Estimates, from a fitted model

# ML-estimated lattice parameter a [angstroms]; ML-estimated total thermal conductivity [W/m·K]; ML-estimated heat of formation [eV per atom]; ML-estimated melting point [K]
Sr3NaSiO6 (R-3c, #167): 9.28, 1.47, -3.10, 1910
RhBe2Li (Fm-3m, #225): 5.695, 84, -0.38, 1543
FeCsTe3O8 (R-3, #148): 8.66, 1.37, -1.39, 1053
Yb1.7Ni16.8Co4.2B6 (Fm-3m, #225): 11.73, 7.5, -0.30, 1474
GdKSe2 (R-3m, #166): 4.217, 2.33, -1.98, 1684
RbSi13 (Fm-3c, #226): 10.65, 13.3, -0.04, 1333
CoCu2SiSe4 (I-42m, #121): 5.625, 2.74, -0.39, 1105
CdNaSb (P63/mmc, #194): 4.659, 1.19, -0.37, 922
Mn0.88Cu0.12Pt3 (Pm-3m, #221): 4.299, 35.0, -0.32, 1772
FeInMn2Te4 (F-43m, #216): 7.14, 1.32, -0.37, 1014
Ta2Zr3Si (P63/mmc, #194): 5.696, 12.4, -0.46, 2176
Si4Pd7P6 (Im-3m, #229): 7.43, 11.5, -0.47, 1222
InMgLiF6 (P321, #150): 5.622, 4.41, -3.23, 1235
Pm-3m KSnI2Br: 5.761, 0.485, -1.07, 661
P4/mbm Ta2Mn2Pb: 6.84, 8.0, -0.03, 1699
HoNd3O (Pm-3m, #221): 4.818, 13.4, -1.25, 1664